Surrogate-model predictions (not first-principles results):

Q: What does ML-r2SCAN give for TaNiMg in I4mm, No. 107?
A: The plasma frequency ωp is 4.50 eV.